{"formula": "Ir(111) bonded to LiTaO3(11−20)", "xc": "ML-r2SCAN+rVV10 with HSE06 band edges", "n-type barrier height [eV]": 2.0}
{"formula": "NiAl(110) bonded to LiTaO3(10−10)", "xc": "ML-r2SCAN+rVV10 with HSE06 band edges", "n-type barrier height [eV]": 1.1}
{"formula": "Al(001) bonded to MgCO3(10−14)", "xc": "ML-r2SCAN+rVV10 with HSE06 band edges", "n-type barrier height [eV]": 2.2}
{"formula": "Cr(110) bonded to LiTaO3(11−20)", "xc": "ML-r2SCAN+rVV10 with HSE06 band edges", "n-type barrier height [eV]": 1.0}
{"formula": "Cu3Au(111) bonded to baddeleyite-structured ZrO2(001)", "xc": "ML-r2SCAN+rVV10 with HSE06 band edges", "n-type barrier height [eV]": 1.3}
{"formula": "Pd(001) bonded to Li3PO4(110)", "xc": "ML-r2SCAN+rVV10 with HSE06 band edges", "n-type barrier height [eV]": 5.0}
{"formula": "CuAu(101) bonded to NaTaO3(010)", "xc": "ML-r2SCAN+rVV10 with HSE06 band edges", "n-type barrier height [eV]": 0.9}
{"formula": "TiN(001) bonded to tetragonal zirconia-structured ZrO2(001)", "xc": "ML-r2SCAN+rVV10 with HSE06 band edges", "n-type barrier height [eV]": 0.9}
{"formula": "Ag(111) bonded to AlN(10−10)", "xc": "ML-r2SCAN+rVV10 with HSE06 band edges", "n-type barrier height [eV]": 3.2}
{"formula": "TiN(001) bonded to LiYF4(101)", "xc": "ML-r2SCAN+rVV10 with HSE06 band edges", "n-type barrier height [eV]": 2.6}
{"formula": "Ir(111) bonded to BaF2(111)", "xc": "ML-r2SCAN+rVV10 with HSE06 band edges", "n-type barrier height [eV]": 4.2}
{"formula": "Ti(0001) bonded to Hf-ended SrHfO3(010)", "xc": "ML-r2SCAN+rVV10 with HSE06 band edges", "n-type barrier height [eV]": 1.4}
{"formula": "Rh(001) bonded to HfGeO4(001)", "xc": "ML-r2SCAN+rVV10 with HSE06 band edges", "n-type barrier height [eV]": 2.4}
{"formula": "Be(0001) bonded to corundum-structured Ga2O3(01−12)", "xc": "ML-r2SCAN+rVV10 with HSE06 band edges", "n-type barrier height [eV]": 0.6}
{"formula": "Bi(0001) on KBr(110) (rock salt structure)", "xc": "ML-r2SCAN+rVV10 with HSE06 band edges", "n-type barrier height [eV]": 2.7}
{"formula": "Rh(111) bonded to MgO(001)", "xc": "ML-r2SCAN+rVV10 with HSE06 band edges", "n-type barrier height [eV]": 3.9}
{"formula": "Ir(111) bonded to 4H-structured SiC(11−20)", "xc": "ML-r2SCAN+rVV10 with HSE06 band edges", "n-type barrier height [eV]": 1.8}
{"formula": "Cu(111) on CaO(110) (rock salt structure)", "xc": "ML-r2SCAN+rVV10 with HSE06 band edges", "n-type barrier height [eV]": 2.3}
{"formula": "Cr(110) bonded to La2SiO5(−101)", "xc": "ML-r2SCAN+rVV10 with HSE06 band edges", "n-type barrier height [eV]": 2.1}
{"formula": "Ga(010) bonded to Mg2SiO4(100)", "xc": "ML-r2SCAN+rVV10 with HSE06 band edges", "n-type barrier height [eV]": 3.2}
{"formula": "Ir(111) on LiF(110) (rock salt structure)", "xc": "ML-r2SCAN+rVV10 with HSE06 band edges", "n-type barrier height [eV]": 6.5}
{"formula": "TiN(001) bonded to Hf-ended SrHfO3(010)", "xc": "ML-r2SCAN+rVV10 with HSE06 band edges", "n-type barrier height [eV]": 1.5}
{"formula": "K(110) bonded to corundum-structured In2O3(0001)", "xc": "ML-r2SCAN+rVV10 with HSE06 band edges", "n-type barrier height [eV]": -0.7}
{"formula": "Co(0001) bonded to CaWO4(001)", "xc": "ML-r2SCAN+rVV10 with HSE06 band edges", "n-type barrier height [eV]": 1.4}